Surrogate-model predictions

Crystal & Symmetry & Case & Method & Result \\
\hline
hexagonal BN & - & N vacancy beside Se replacing a N atom & ML-estimated HSE06 & pair binding energy at total charge 0 2.52 eV \\
zinc-blende InP & - & complex of a Ca atom occupying an In site and an extra, interstitial O atom & estimated HSE06 & Fermi-level-dependent binding energy at the conduction band's bottom 0.28 eV \\
cubic In2O3 & - & Lu on In's site next to interstitial Mn & ML-estimated HSE06 & equilibrium binding energy at the conduction band's bottom 0.06 eV \\
HfO2 & Pca21 & In at a site normally held by Hf and Mo on the Hf sublattice on neighbouring sites & ML-predicted HSE06 & binding energy for In_Hf(-1) + Mo_Hf(-2) → In_Hf–Mo_Hf(-3) -0.19 eV \\
sapphire (Al2O3) & - & 1NN complex of the Be_Al substitutional defect with a single Ca atom replacing Al & ML-HSE06 & binding energy (positive if they attract) (Fermi level at mid-gap) -0.29 eV \\
monoclinic ZrO2 & P21/c & W-on-Zr substitution paired with the Ca_Zr substitutional defect at nearest-neighbour distance & estimated HSE06 & pair binding energy (Ca_Zr(-2) + W_Zr(0) → Ca_Zr–W_Zr(-2)) 0.15 eV \\
zinc-blende SiGe & - & complex of Sn in place of one Ge atom and Zr on the Si site, an ordered alloy & ML-HSE06 & binding energy (positive if they attract) (Sn_Ge(0) + Zr_Si(0) → Sn_Ge–Zr_Si(0)) 0.07 eV \\
wurtzite GaN & P63mc & Hf on Ga's site next to interstitial Cu & ML-predicted HSE06 & binding energy (positive if they attract) (between neutral defects) 1.18 eV \\
silicon & - & 1NN complex of Ni at an interstitial site with the Cr interstitial & ML-HSE06 & binding energy with pair and constituents neutral 0.3 eV \\
hexagonal La2O3 & - & Fe on the La site next to an extra, interstitial C atom & surrogate HSE06 & association energy for Fe_La(-1) + C_i(-2) → Fe_La–C_i(-3) 1.11 eV \\
quartz (SiO2) & P3221 & arsenic substituting for silicon next to interstitial nitrogen & ML-predicted HSE06 & binding energy associated with As_Si(+1) + N_i(+1) → As_Si–N_i(+2) -1.5 eV \\
HfSiO4 & I41/amd & Cl_O-Nb_Si pair & ML-estimated HSE06 & binding energy associated with Cl_O(+1) + Nb_Si(0) → Cl_O–Nb_Si(+1) 0.53 eV \\